ML-DFT (r2SCAN) predicts that NiRh on top of amorphous hafnium oxide (remark: a learned potential made the glass) has a work of adhesion Wad for rigid separation of 1.93 J/m².
ML-DFT (r2SCAN) predicts that Sb₃Ta on top of amorphous hafnium oxide (remark: a learned potential made the glass) has a work of adhesion Wad for rigid separation of 0.34 J/m².